{"compound": "triclinic Mg10Zn3Cu2P4N6", "space_group": "P1", "method": "ML-r²SCAN", "max. phonon frequency [1/cm]": 668}
{"compound": "Ni19OsO20", "space_group": "P-1", "method": "ML-r²SCAN", "mean-field estimate of the ordering temperature [K]": 493}